# Properties predicted by machine learning for known or invented materials (not simulated directly)

formula	theory	interfacial energy γ [J m⁻²]
NbRh$_{3}$ deposited on CdZnTe$_{2}$ (001)	ML-r²SCAN	1.0
CoSn2 on InAlAs2(110)	ML-r²SCAN	0.7
Hf3Rh5 on Ge(110)	ML-r²SCAN	0.6
Er$_{3}$Si$_{5}$ deposited on H-terminated diamond (100)	ML-r²SCAN	1.5
Cu2Sb on GaSb(001)	ML-r²SCAN	0.5
ZrPt$_{3}$ deposited on CdZnTe$_{2}$ (110)	ML-r²SCAN	1.1
PtCoO$_{2}$ deposited on diamond (111)	ML-r²SCAN	2.1
TiFe on AlAs(001)	ML-r²SCAN	1.1
Yb on 6H-SiC(000-1)	ML-r²SCAN	1.1
YSe on Si(111), with segregated S	ML-r²SCAN	-0.3
Pt3Te4 on O-terminated diamond(001)	ML-r²SCAN	-0.8
Rh$_{2}$P deposited on AlGaN$_{2}$ (10$\bar{1}$0)	ML-r²SCAN	2.0
HfH$_{2}$ deposited on Si (110), with B segregation	ML-r²SCAN	1.0
YPt$_{2}$ deposited on AlSb (001)	ML-r²SCAN	0.2
ZrGa$_{2}$ deposited on SiGe (110)	ML-r²SCAN	0.8
Ti$_{2}$In$_{5}$ deposited on GaN (000$\bar{1}$)	ML-r²SCAN	0.7